Surrogate-model predictions

[ML-r2SCAN+rVV10] MgBe₂N₂(101̄1) (P3̄m1) covered by MgAl₂O₄(100) (Fd3̄m): work of separation = 1.52 J/m²
[ML-r2SCAN+rVV10] InSb(100) (F4̄3m) covered by ZrN(100) (Fm3̄m) (remark: this method failed a lab check: work of separation): work of separation = 1.24 J/m²
[ML-r2SCAN+rVV10] AgInSe₂(110) (I4̄2d) covered by VTc(100) (Pm3̄m) (remark: this method failed a lab check: work of separation): work of separation = 2.66 J/m²
[ML-r2SCAN+rVV10] NaI(100) (Fm3̄m) covered by Co(0001) (P6₃/mmc) (remark: this method failed a lab check: work of separation): work of separation = 0.57 J/m²
[ML-r2SCAN+rVV10] GaSb(111)A (F4̄3m) covered by Cu(111) (Fm3̄m) (remark: this method failed a lab check: work of separation): work of separation = 1.67 J/m²
[ML-r2SCAN+rVV10] Co₂MnGe(100) (Fm3̄m) covered by YSi₂(001) (I4₁/amd): work of separation = 4.9 J/m²
[ML-r2SCAN+rVV10] I41/amd MoB(001) on Fm-3m Ag(100): work of separation = 2.49 J/m²
[ML-r2SCAN+rVV10] AuSn(0001) (P6₃/mmc) covered by Bi₄Se₃(0001) (R3̄m): work of separation = 1.02 J/m²
[ML-r2SCAN+rVV10] TaN(110) (rock salt type)–CuPd(110) interface (remark: this method has passed no lab check, and failed one on pairs that react): work of separation = 3.8 J/m²
[ML-r2SCAN+rVV10] rock salt-type SrO(001)–Mo(110) interface (remark: this method failed a lab check: a work of adhesion's change between two substrates): work of separation = 1.14 J/m²
[ML-r2SCAN+rVV10] Ga₂AsP(100) (P4̄m2) [zincblende (110)] covered by In(001) (I4/mmm) (remark: this method failed a lab check: work of separation): work of separation = 1 J/m²
[ML-r2SCAN+rVV10] LaRh(001) (Cmcm) covered by CoPt(100) (P4/mmm): work of separation = 3.63 J/m²